Q: What does ML-DFT (r2SCAN) give for Sc2Au4ZnSn (space group R-3m)?
A: The bulk modulus K is 112 GPa.

Task: estimate the ML-r²SCAN+rVV10 result for I5Mg4P (space group P3m1, #156).
Answer: bulk modulus K 22.8 GPa

Q: What does ML-DFT (r2SCAN) give for Ta2BN (space group Cmcm)?
A: The bulk modulus K is 323 GPa.

Task: estimate the ML-r²SCAN+rVV10 result for F3In (space group R-3c, #167).
Answer: bulk modulus K 27.5 GPa